Surrogate-model predictions

crystal & theory & work of separation (WoS) [J/m2] \\
\hline
film of cubic SrPd$_{2}$(111) on tetragonal TiSb$_{2}$(112) & ML-estimated r2SCAN+rVV10 & 2.34 \\
film of trigonal CaSb$_{2}$O$_{6}$(10$\bar{1}$2) on hexagonal AlN(11$\bar{2}$0) & ML-estimated r2SCAN+rVV10 & 2.32 \\